Subject: Nd2Ge2.6In0.5O3.4N3.5 ML-estimated mean atomic volume
Hi, the value is 14.80 Å^3. Subject: LiY0.6Lu0.4F4 ML-estimated total thermal conductivity
Hi, the value is 3.00 W/(m K). Subject: Pb0.03Bi1.97Se3 ML-estimated band gap E_g
Hi, the value is 0.31 electron volts. Subject: Br6HgK4 ML-estimated mean atomic volume
Hi, the value is 33.5 Å^3.